# Values estimated by a neural network for real and hypothetical materials

Within ML-r2SCAN+rVV10 with HSE06 band edges, a cobalt-on-cadmium substitution (Co_Cd) in CdAg2SiTe4 [No. 121] (remark: further charges may be stable) is found to have an E(0/-) - E_VBM of 0.93 eV.

Within ML-r2SCAN with HSE06 band edges, Br on O's site in LiInMo3O8 [P3m1] (remark: further charges may be stable) is found to have an E(0/-) - E_VBM of 2.50 eV.

A vacant fluorine site (Va_F) in NaC6F5 [No. 63] was studied in ML-r2SCAN+rVV10 with HSE06 band edges (remark: further charges may be stable), where its E(0/-) - E_VBM equals 3.65 eV.

A nitrogen-on-oxygen substitution (N_O) in orthorhombic antiperovskite Ca3SiO [No. 62] was studied in ML-HSE06 (remark: further charges may be stable), where its E(0/-) - E_VBM equals 0.00 eV.

Within ML-HSE06, a vacant rhodium site (Va_Rh) in RhNaO2 [No. 166] (remark: further charges may be stable) is found to have an E(0/-) - E_VBM of 1.23 eV.

Within ML-HSE06, a carbon-on-phosphorus substitution (C_P) in GaSr2SiP [No. 11] (remark: further charges may be stable) is found to have an E(0/-) - E_VBM of 0.24 eV.

Within ML-r2SCAN with HSE06 band edges, a potassium-on-barium substitution (K_Ba) in Ba3BO3As [No. 194] (remark: further charges may be stable) is found to have an E(0/-) - E_VBM of 0.16 eV.

A niobium-on-hafnium substitution (Nb_Hf) in HfOS [No. 198] was studied in ML-DD-RSH-CAM (remark: further charges may be stable), where its E(0/-) - E_VBM equals 2.67 eV.

Al on Si's site in ZnSiAsP [I212121] was studied in ML-DD-RSH-CAM (remark: further charges may be stable), where its E(0/-) - E_VBM equals 0.02 eV.

Phosphorus on the indium site (P_In) in ordered In0.875Al0.125P [No. 216] was studied in ML-HSE06 (remark: further charges may be stable), where its E(0/-) - E_VBM equals 1.74 eV.

A vacant tellurium site (Va_Te) in BGa2Te3 [No. 12] was studied in ML-r2SCAN+rVV10 with HSE06 band edges (remark: further charges may be stable), where its E(0/-) - E_VBM equals 0.96 eV.

Potassium on the selenium site (K_Se) in SnPd3K2Se6 [No. 166] was studied in ML-DD-RSH-CAM (remark: further charges may be stable), where its E(0/-) - E_VBM equals 1.33 eV.